Surrogate-model predictions for materials that may not exist

Lu4Rh7Bi6 in Im-3m by ML-r2SCAN meta-GGA → ρ(300 K) 86 uOhm cm
Y8Rh5C12 in C2/m, No. 12 by ML-DFT (PBEsol) → ρ(300 K) 96 uOhm cm
Hf2TaSeB5 in P3m1, No. 156 by ML-DFT (PBEsol) → ρ(300 K) 12 uOhm cm
Sc3Ni4La4 in Immm by ML-r2SCAN meta-GGA → ρ(300 K) 141 uOhm cm
Be6FeNi8Ge3 in Pmmm, No. 47 by ML-r2SCAN meta-GGA → ρ(300 K) 27 uOhm cm
TiZnTc2Pt8 in P63/mmc, No. 194 by ML-DFT (PBEsol) → ρ(300 K) 47 uOhm cm
Ti2ZrN in Cmmm, No. 65 by ML-r2SCAN meta-GGA → ρ(300 K) 21 uOhm cm
Mn3In2Ni9Bi8 in I4/mmm by ML-r2SCAN meta-GGA → ρ(300 K) 32 uOhm cm
BaWRe2H6 in Amm2, No. 38 by ML-r2SCAN meta-GGA → ρ(300 K) 51 uOhm cm
Hf3BTe3 in P21/m, No. 11 by ML-DFT (PBEsol) → ρ(300 K) 53 uOhm cm
Ba2AuZn4Ga3 in Cmmm by ML-r2SCAN meta-GGA → ρ(300 K) 41 uOhm cm
Al5ZnSi4Te10 in F-43m by ML-DFT (PBEsol) → ρ(300 K) 67 uOhm cm
Pt3Si in Pm-3m, No. 221 by ML-r2SCAN meta-GGA → ρ(300 K) 43 uOhm cm
DyZnB4 in Pbam, No. 55 by ML-r2SCAN meta-GGA → ρ(300 K) 17 uOhm cm
Sc5CoAg7 in Amm2, No. 38 by ML-r2SCAN meta-GGA → ρ(300 K) 39 uOhm cm
Zr5Si2As in I4/mcm, No. 140 by ML-r2SCAN meta-GGA → ρ(300 K) 65 uOhm cm
MnCo5Zn2 in I4/mmm, No. 139 by ML-r2SCAN meta-GGA → ρ(300 K) 12 uOhm cm
GaNi2C in P63/mmc, No. 194 by ML-r2SCAN meta-GGA → ρ(300 K) 21 uOhm cm
Th3Te in P4/nmm, No. 129 by ML-DFT (PBEsol) → ρ(300 K) 32 uOhm cm
SrPdCd2 in Cmcm, No. 63 by ML-r2SCAN meta-GGA → ρ(300 K) 20 uOhm cm
TbV6Ge6 in P6/mmm, No. 191 by ML-DFT (PBEsol) → ρ(300 K) 52 uOhm cm
Ba2NiIr in P21/m by ML-DFT (PBEsol) → ρ(300 K) 54 uOhm cm
Sm2PdP2 in P63/mmc, No. 194 by ML-r2SCAN meta-GGA → ρ(300 K) 58 uOhm cm
Zr2PtC2 in C2/m, No. 12 by ML-r2SCAN meta-GGA → ρ(300 K) 37 uOhm cm